Surrogate-model predictions

Task: estimate the ML-estimated HSE06 result for Si on La's site next to interstitial Co in A-La2O3 (remark: shallow levels aren't counted).
Answer: transition level below conduction band (+3/+2) 3.03 eV